ZrSnSe3 [Pnma, no. 62]; ML-r2SCAN with spin–orbit coupling; CB spin splitting: 0.0 meV
NaLi3Zr2Pb6O12 [C2/m, no. 12]; ML-r2SCAN with spin–orbit coupling; CB spin splitting: 0.0 meV
MgFe2H2F6 [P-3m1]; ML-r2SCAN with spin–orbit coupling; CB spin splitting: 0.0 meV
Sr4La3F17 [P1, no. 1]; ML-r2SCAN with spin–orbit coupling; CB spin splitting: 3.9 meV
Ga2SiCdS6 [P1, no. 1]; ML-r2SCAN with spin–orbit coupling; CB spin splitting: 0.0 meV
LiHg2BSe4 [I-4, no. 82]; ML-r2SCAN with spin–orbit coupling; CB spin splitting: 0.0 meV
technetium heptoxide [I-4m2, no. 119]; ML-r2SCAN with spin–orbit coupling; CB spin splitting: 0.1 meV
Rb2Na3H5 [C2/m, no. 12]; ML-r2SCAN with spin–orbit coupling; CB spin splitting: 0.0 meV
Sr2WS5 [C2, no. 5]; ML-r2SCAN with spin–orbit coupling; CB spin splitting: 17.1 meV
Ag2Ga2Se3S [C2, no. 5]; ML-r2SCAN with spin–orbit coupling; CB spin splitting: 0.0 meV
RbKHfPo3 [C2/m, no. 12]; ML-r2SCAN with spin–orbit coupling; CB spin splitting: 0.0 meV
Li5AuO4 [C2/m, no. 12]; ML-r2SCAN with spin–orbit coupling; CB spin splitting: 0.0 meV
CaAlGeH [P3m1, no. 156]; ML-r2SCAN with spin–orbit coupling; CB spin splitting: 0.4 meV
HgBaS2 [P3m1, no. 156]; ML-r2SCAN with spin–orbit coupling; CB spin splitting: 0.0 meV
CsK3In3H9Ir2 [P-1, no. 2]; ML-r2SCAN with spin–orbit coupling; CB spin splitting: 0.0 meV
Ba2TaN3 [Cmcm, no. 63]; ML-r2SCAN with spin–orbit coupling; CB spin splitting: 0.0 meV
TiO(SO4) [Pnma]; ML-r2SCAN with spin–orbit coupling; CB spin splitting: 0.0 meV
Ca3UN4 [I4/mmm, no. 139]; ML-r2SCAN with spin–orbit coupling; CB spin splitting: 0.0 meV
C24H42As2Cl2Pd [P-1]; ML-r2SCAN with spin–orbit coupling; CB spin splitting: 0.0 meV
Sr4SbTe2I [P21, no. 4]; ML-r2SCAN with spin–orbit coupling; CB spin splitting: 0.0 meV
Ba3SrRu2O9 [C2/c]; ML-r2SCAN with spin–orbit coupling; CB spin splitting: 0.0 meV
AsO(PO4) [C2/c, no. 15]; ML-r2SCAN with spin–orbit coupling; CB spin splitting: 0.0 meV
C7H7N3O2 [Pc, no. 7]; ML-r2SCAN with spin–orbit coupling; CB spin splitting: 0.0 meV
zinc sulfate [I-4, no. 82]; ML-r2SCAN with spin–orbit coupling; CB spin splitting: 0.0 meV